Output of a DFT surrogate for known or invented materials:

YZnO2F (space group #160), (11-20) slab, from the bulk band edges; ML-HSE06; IP: 6.4 eV
Y2LaHfP4 (space group #10); ML-r2SCAN; enthalpy of formation: -1.7 eV per atom
In0.3125Al0.1875Ga0.5As0.625P0.375/CdMgTe (Cd fraction 0.4375) heterostructure, strained to InP (110); ML-HSE06 + spin-orbit coupling (remark: this method failed a lab check); conduction-band edge of the second layer above that of the first layer: 0.6 eV
Na3TaF8 (space group #15); ML-r2SCAN; static dielectric constant ε0: 7
amorphous Si67B33 at 1.868 g/cm³; ML-r²SCAN+rVV10 (remark: a learned potential made the glass); Young's modulus (Y): 89 GPa
Ba4GeSe2 (space group #122), Ba/Se site exchange, charge: 0; ML-r2SCAN; close anti-site pair energy: 5.3 eV
C6H14N8O2 (space group #62); ML-r2SCAN; isotropic average of the lattice thermal conductivity tensor at 300 K without isotopic disorder (phonon Boltzmann equation, r2SCAN meta-GGA): 2.2 W m-1 K-1
glassy gallium silicon tungsten oxide (Ga0.65Si0.21W0.14O1.815); ML-r²SCAN with HSE06's shift (remark: a learned potential made the glass; this method failed a lab check); estimated Eg (Tauc): 4.4 eV
Ti3Cu4Ag2S9 (space group #14); ML-HSE06 with spin-orbit coupling where it matters, over all directions; conduction-band effective mass: 1.8 m_e
NaH2PO4·H2O (space group #33); ML-r²SCAN+rVV10; estimated bandgap energy: 6.1 eV
FeRh (111) [Pm-3m]/C (111) [Fd-3m]; ML-r²SCAN+rVV10 with HSE06 band edges (remark: this method failed a lab check); Schottky barrier Φn: 4.2 eV
Al3VO6 (space group #148), (001) slab; ML-r²SCAN+U; IP: 4.8 eV